Surrogate-model predictions

* ZrRh₃(111) deposited on HfB₂(0001): surrogate r2SCAN+rVV10 work per unit area to separate the interface into two free surfaces 5.58 J/m²
* Nb₃B₄(001) deposited on Y₅Ge₃(101̄0): surrogate r2SCAN+rVV10 work per unit area to separate the interface into two free surfaces 3.15 J/m²
* LaCu₂(0001) deposited on Ti(101̄1): surrogate r2SCAN+rVV10 work per unit area to separate the interface into two free surfaces 3.63 J/m²
* Pd₄S(001) deposited on Ag₂F(101̄0): surrogate r2SCAN+rVV10 work per unit area to separate the interface into two free surfaces 1.95 J/m²
* Cs₂S₃(110) deposited on PtS₂(0001): surrogate r2SCAN+rVV10 work per unit area to separate the interface into two free surfaces 0.25 J/m²
* Fm-3m Ag(100) on R-3m NaYS2(0001): surrogate r2SCAN+rVV10 (remark: this method failed a lab check: work of separation) work per unit area to separate the interface into two free surfaces 0.39 J/m²
* Hf₂Ge(101) deposited on YAg(110): surrogate r2SCAN+rVV10 work per unit area to separate the interface into two free surfaces 2.37 J/m²
* Fd-3m Ge(100) on I4/mmm Ca4Sb2O(001): surrogate r2SCAN+rVV10 work per unit area to separate the interface into two free surfaces 0.88 J/m²
* CdBr₂(0001) deposited on FeAs₂(001): surrogate r2SCAN+rVV10 work per unit area to separate the interface into two free surfaces 0.36 J/m²
* TiSi₂(111) [Fddd] deposited on CuRhO₂(101̄1): surrogate r2SCAN+rVV10 (remark: this method failed a lab check: work of separation) work per unit area to separate the interface into two free surfaces 3.15 J/m²
* Pm-3m TiTc(111) on R-3m YOF(0001): surrogate r2SCAN+rVV10 (remark: this method failed a lab check: work of separation) work per unit area to separate the interface into two free surfaces 0.74 J/m²
* NiGe(001) deposited on CuGaSe₂(101): surrogate r2SCAN+rVV10 (remark: this method failed a lab check: work of separation) work per unit area to separate the interface into two free surfaces 1.37 J/m²
* AgMg(110) on Ta₂C(011̄1) (anti-CdI2 structure): surrogate r2SCAN+rVV10 (remark: this method has passed no lab check, and failed one on pairs that react) reversible work per unit area to separate the interface into two free surfaces 2.33 J/m²
* NiAs(101̄0) deposited on TmAu(110): surrogate r2SCAN+rVV10 work per unit area to separate the interface into two free surfaces 2.64 J/m²
* bcc W(110) deposited on ZrMo₂(110): surrogate r2SCAN+rVV10 work per unit area to separate the interface into two free surfaces 5.21 J/m²
* MgTe₂(100) deposited on KAlF₄(001): surrogate r2SCAN+rVV10 work per unit area to separate the interface into two free surfaces 0.17 J/m²